Properties predicted by machine learning (not simulated directly).

Cs2Ni3S4 (space group P63/mmc), F on S's site by ML-r2SCAN+rVV10 with HSE06 band edges (remark: further charges may be stable) -> transition level above valence band (0/-1) 1.87 eV
Ca4Nb2O9 (space group P21/c), interstitial H by ML-DD-RSH-CAM (remark: further charges may be stable) -> transition level above valence band (0/-1) 5.61 eV
potassium vanadium selenide (K3VSe4) (space group P212121), Li-for-vanadium substitution (Li_V) by ML-r2SCAN+rVV10 with HSE06 band edges (remark: further charges may be stable) -> transition level above valence band (0/-1) 1.12 eV
NbS3 (space group P21/c), P on S's site by ML-DD-RSH-CAM (remark: further charges may be stable) -> transition level above valence band (0/-1) 0.96 eV
Ag2SiO3 (space group P21/c), Ag vacancy (VAg) by ML-HSE06 (remark: further charges may be stable) -> transition level above valence band (0/-1) 0.42 eV
zircon-type ZrSiO4, Nb-for-Zr substitution (NbZr) by ML-HSE06 (remark: further charges may be stable) -> transition level above valence band (0/-1) 5.93 eV
YZnAsO (space group P4/nmm), Sn-for-As substitution (SnAs) by ML-HSE06 (remark: further charges may be stable) -> transition level above valence band (0/-1) 0.42 eV
cesium thulium sulfide (CsTmS2) (space group R-3m), Be-for-Tm substitution (BeTm) by ML-r2SCAN+rVV10 with HSE06 band edges (remark: further charges may be stable; 4f levels left out) -> transition level above valence band (0/-1) 0.76 eV
ordered W0.5Mo0.5Se2 (space group Amm2), P-for-Se substitution (PSe) by ML-HSE06 (remark: further charges may be stable) -> transition level above valence band (0/-1) 0.14 eV
hafnium tin oxide (HfSnO4) (space group Cmmm), Sm-for-Hf substitution (SmHf) by ML-r2SCAN with HSE06 band edges (remark: further charges may be stable; 4f levels left out) -> transition level above valence band (0/-1) 0.68 eV
orthorhombic Sc2Mo3O12, In-for-Sc substitution (InSc) by ML-r2SCAN with HSE06 band edges (remark: further charges may be stable) -> transition level above valence band (0/-1) 5.09 eV
Ca2GeS4 (space group Pnma), antisite S on the Ge sublattice (SGe) by ML-DD-RSH-CAM (remark: further charges may be stable) -> transition level above valence band (0/-1) 2.89 eV